Wherever a method is named below, the value is a machine-learned estimate of what it would give, not a calculation or measurement. Some random noise has been added.

The value we adopt for the ML-predicted DFT-HSE06 trapping energy (energy released when the neutral cluster binds one more neutral interstitial) of a monovacancy with four Sn substituted in its first shell in Si after capturing the Sc_i defect is about 1.1 eV.
When an interface between amorphous Y0.8Al0.2O1.5 and silicon (100) containing the Zn interstitial (remark: an idealized interface; a learned potential made the glass) is treated with ML-predicted DFT-r2SCAN, the best-site segregation energy is -1.6 eV.
Note on a defect pair of substitutional cadmium and interstitial vanadium in silicon-I: binding energy (neutral defects, positive = bound) with ML-predicted DFT-HSE06 is 1.7 eV.
With the ML-predicted DFT-HSE06 functional, the binding energy (positive if they attract) (between neutral defects) for a defect pair of Ag at a substitutional site and O at a substitutional site in Si-I works out to 2.19 eV.
For reference, the ML-predicted DFT-r2SCAN interface segregation energy (lowest-energy interface site minus semiconductor bulk site) for Al on the Si sublattice at an interface site in the YGa6 (relaxed from COD 1523759)/silicon (100) stack (remark: an idealized interface) is -0.91 eV.
Using ML-predicted DFT-r2SCAN, we find that the segregation energy per dopant atom for C at a site normally held by Ge at the germanium (100) face beneath a layer of rhodium (fcc) (remark: an idealized interface) is -0.5 eV.
The table lists the ML-predicted DFT-HSE06 pair binding energy (neutral defects, energy released on pairing) for N replacing C neighboring the O interstitial in 4H-SiC as about 2.5 eV.
For reference, the ML-predicted DFT-r2SCAN energy of segregation (dopant at the optimal interface site minus dopant in the semiconductor) for the zinc/silicon (111) heterointerface hosting interstitial Na (remark: an idealized interface) is about -1.83 eV.
Here the binding energy (positive if they attract) (between neutral defects) for a substitutional Cl impurity at the As site adjacent to a B interstitial defect in zincblende GaAs is given by ML-predicted DFT-HSE06 as about 2.0 eV.
The value we adopt for the ML-predicted DFT-r2SCAN work of adhesion (energy per area to part the interface into relaxed surfaces, leaving the impurity where the energy is lower) of a film of niobium (110) on ζ-Fe2N-type divanadium carbide (111) with a sheet density of 1.2e15 Zr atoms per cm² at the interface (remark: not checked against measurements) is 3.16 J/m^2.
For one Ag atom in an interstitial position where amorphous gallium oxide meets Si3Ge (001) (remark: an idealized interface; a learned potential made the glass), the ML-predicted DFT-r2SCAN minimum segregation energy (interface minus semiconductor interior, at the most favourable site) is -1.8 eV.
ML-predicted DFT-HSE06 binding energy (positive if they attract) (between neutral defects) for a manganese–tungsten defect pair (Mn_Ga–W_i) in beta-gallium oxide: 2.8 eV.
For S on Si's site next to interstitial Ru in diamond cubic Si (Fd-3m), the Eb for neutral pair from neutral constituents (positive = bound) at the ML-predicted DFT-HSE06 level of theory is 1.4 eV.
